Compound & Symmetry & System & Theory & Result \\
\hline
tetragonal CdMg$_4$Se$_5$ (cadmium magnesium selenide) & I$\bar{4}$m2 & calculated at 300 K & ML-DFT-r2SCAN & isotopically pure lattice thermal conductivity 9.0 W m-1 K-1 \\
trigonal LaAl$_3$N$_4$ (lanthanum aluminum nitride) & P3$_1$21 & - & ML-DFT-r2SCAN & average lattice thermal conductivity κ$_L$ at 300 K without isotope scattering (Boltzmann transport equation, r2SCAN) 10.8 W m-1 K-1 \\
trigonal As6 Mn6 O25 Sc3 & P$\bar{3}$1m & calculated at 300 K & ML-DFT-r2SCAN & isotopically pure lattice thermal conductivity 5.2 W m-1 K-1 \\
monoclinic C2 F3 N4 Na1 Pr2 & C2/c & calculated at 300 K & ML-DFT-r2SCAN & isotopically pure lattice thermal conductivity 2.63 W m-1 K-1 \\
monoclinic N1 O2 Pr1 Zr1 & P2$_1$/c & calculated at 300 K & ML-DFT-r2SCAN & isotopically pure lattice thermal conductivity 4.4 W m-1 K-1 \\
hexagonal Ba$_3$SnO (barium tin oxide) & P6$_3$/mmc & - & ML-DFT-r2SCAN & average lattice thermal conductivity κ$_L$ at 300 K without isotope scattering (Boltzmann transport equation, r2SCAN) 1.38 W m-1 K-1 \\
CaSn3F12 & P21 & at 300 K & ML-DFT-r2SCAN & isotopically pure lattice thermal conductivity 0.76 W m-1 K-1 \\
monoclinic Co1 Fe1 O12 P4 & C2/c & calculated at 300 K & ML-r²SCAN+U & isotopically pure lattice thermal conductivity 1.45 W m-1 K-1 \\
rhombohedral BaSnBi$_4$S$_9$ (barium tin bismuth sulfide) & R$\bar{3}$c & calculated at 300 K & ML-r²SCAN+rVV10 & isotopically pure lattice thermal conductivity 1.03 W m-1 K-1 \\
trigonal MgZn$_4$S$_5$ (magnesium zinc sulfide) & P3m1 & temperature: 300 & ML-r²SCAN+rVV10 & average lattice thermal conductivity κ$_L$ at 300 K without isotope scattering (Boltzmann transport equation, r2SCAN) 20.9 W m-1 K-1 \\
monoclinic As1 Ge1 Na1 O5 & C2/c & calculated at 300 K & ML-DFT-r2SCAN & isotopically pure lattice thermal conductivity 6.0 W m-1 K-1 \\
Ba3CaSi2 & Pmc21 & at 300 K & ML-DFT-r2SCAN & isotopically pure lattice thermal conductivity 0.94 W m-1 K-1 \\
LiAlSe2 & I-42d & - & ML-DFT-r2SCAN & average lattice thermal conductivity κ$_L$ at 300 K without isotope scattering (Boltzmann transport equation, r2SCAN) 12.7 W m-1 K-1 \\
orthorhombic InGaS$_3$ (indium gallium sulfide) & Cmc2$_1$ & calculated at 300 K & ML-r²SCAN+rVV10 & isotopically pure lattice thermal conductivity 5.7 W m-1 K-1 \\
monoclinic Cs$_3$Pb$_2$PaTe$_6$ (cesium lead protactinium telluride) & C2/m & temperature: 300 & ML-r²SCAN+rVV10 & average lattice thermal conductivity κ$_L$ at 300 K without isotope scattering (Boltzmann transport equation, r2SCAN) 0.65 W m-1 K-1 \\
Ca3Cd2O5 & C2/m & at 300 K & ML-DFT-r2SCAN & isotopically pure lattice thermal conductivity 7.2 W m-1 K-1 \\